Estimates, from a fitted model

For each compound: ML-estimated formation enthalpy [eV/atom]; ML-estimated Debye temperature θ_D [K]; ML-estimated bulk modulus [gigapascals]
Al₀.₀₅B₅.₉₅Sb -0.10 810 150
Ba2CrO5 -2.7 290 55
HfI₂ -0.9 150 28
Eu5Sn3 -0.8 190 35
CeTeF -2.9 250 69
B₃HO₅ -2.4 620 45
V7Ir -0.27 430 200
Hf5Al3 -0.37 290 120
Sr3Sc(CrO3)3 -3.0 500 140
GaCu3 -0.13 320 130
ZrPd₅ -0.55 310 180
ErOs2 -0.31 270 230
Ce₄SrCl₈N₂ -2.6 250 50
La3Hg8O5F15 -2.3 200 80
Bi₃SeS₂Br₂Cl -0.62 150 28
MgH2I2O -1.2 170 15
Na₂O₃ (Fdd2, No. 43) -1.1 400 36
Eu₀.₉₇Yb₀.₀₃VO₄ -3.1 390 120
MoRbO₃ -2.1 500 160
Ca₂SO₄ -2.7 430 60
Si₂Sb₃ 0.03 220 39
CsH3F4 -2.0 180 11
P₀.₅Sb₃.₅ -0.02 210 41
Ti₂CeS₆ -1.7 300 55